Crystal; Symmetry; System; Theory; Remark; Result
Li2SeF8; P-1; -; ML-r2SCAN + spin-orbit coupling; -; valence spin splitting 0.0 meV
CrLa4; Pnnm; -; ML-r2SCAN meta-GGA; -; widest phonon gap 7 cm-1
Hf6Zn2Cr; R-3; -; ML-r2SCAN meta-GGA; -; cohesive energy 5.0 eV/atom
YCd4O(GaO3)3; Cm; -; ML-r2SCAN shifted to the HSE06 gap + spin-orbit coupling; -; Abbe number 20
amorphous Zr54W28Hf18 oxide; -; -; ML-r2SCAN+rVV10; a learned potential made the glass; mean coordination of the cations 6.1
Nd2GdNbSn2O11; I41/a; -; ML-r2SCAN + spin-orbit coupling; -; valence spin splitting 0.0 meV
Fm-3m Al(100) on Im-3m Mo(100); -; -; ML-r2SCAN+rVV10; -; shortest distance across 2.6 Å
Hf3MnN2(PN4)4; Cm; -; ML-r2SCAN meta-GGA; -; net magnetic moment 0.04 μB/atom
TlCsCdSe2; I-4m2; -; ML-r2SCAN+rVV10 shifted to the HSE06 gap; -; refractive index at 589 nm (across c) 2.8
SnMoO3; P21/c; -; ML-r2SCAN+rVV10; -; lead of parallel spins over the best other order -18 meV per magnetic atom
Li2CdGeSe4; I-4; -; ML-r2SCAN shifted to the HSE06 gap; -; Abbe number 10
SrHf2Ag2; P-62m; -; ML-r2SCAN meta-GGA; -; interband ε2 (3 eV) 9
InAg2BiO4; R-3m; -; ML-r2SCAN meta-GGA; -; reflectance below the gap 0.17
Sc9Ga3N2; P-3m1; -; ML-r2SCAN meta-GGA; -; Debye temperature of the mean phonon frequency 427 K
YAuSi2; Cm; -; ML-r2SCAN meta-GGA; -; least unscreened plasma energy over polarisations 2.5 eV
Cs2CaCdBi2; P-4m2; -; ML-r2SCAN+rVV10; -; hole density of states mass 2.2 m_e
lanthanum scandium oxide; Pnma; Zr atom occupying a Sc lattice site, under the most favorable growth conditions for the defect; ML-r2SCAN with HSE06 band edges; further charges may be stable; formation energy with Fermi level at valence band top (charge 0) 1.0 eV
Mn15Si8O32; P1; (221) facet, from the bulk band edges; ML-HSE06 hybrid DFT; -; electron affinity 3.7 eV
SrVRuAs2; I-4m2; -; ML-r2SCAN meta-GGA; -; vibrational free energy (1000 K) -410 meV/atom
Al2CoPo2Se2; P-421m; neutral Se vacancy; ML-r2SCAN+rVV10; -; change of the net moment by a vacancy 0.01 μB
Be2Ge2As3P; C2; Ga on Be's site, in the growth that favours it most; ML-r2SCAN with HSE06 band edges; further charges may be stable; formation energy with Fermi level at valence band top (charge -1) 3.2 eV
Ta3Pd2Ni2; Cmmm; -; ML-r2SCAN meta-GGA; -; interband ε2 (1 eV) 44
Pm-3m LuPd(111) on I-42d AgAlS2(101); -; -; ML-r2SCAN+rVV10; -; interface dipole -1.2 eV
VInAu; P-3; -; ML-r2SCAN meta-GGA; -; resistivity times mean free path along best axis 16 ×10⁻¹⁶ Ω m²
CaRuGe2; P63/mmc; -; ML-r2SCAN meta-GGA; -; hydrostatic bulk modulus 88 GPa
Sr2MgUO6; P21/c; -; ML-r2SCAN meta-GGA; -; ionic permittivity 10
CrAs14O24; P1; -; ML-HSE06 hybrid DFT; -; volume 16 Å³/atom
Ba3La3Yb2Zn3Ag4; P-1; -; ML-r2SCAN meta-GGA; -; reflectance (450 nm) 52 %
Y3Hf2Sc3Al4Zn; P-62m; -; ML-r2SCAN meta-GGA; -; density 5.3 g/cm³
Li5Sn2Ge3Te10; R-3m; -; ML-r2SCAN+rVV10; -; reflectance (650 nm) 40 %
KAlCr2O8; P-3m1; -; ML-r2SCAN meta-GGA; -; electron mass (along c) 12 m_e
BaCu(CO3)2; P-1; -; ML-r2SCAN meta-GGA; -; hole density of states mass 7 m_e